Calculated results with some random noise added

According to approximate r2SCAN, vacancy-mediated Au diffusion on the Al sublattice in aluminum has a three-dimensional migration energy of 0.2 eV.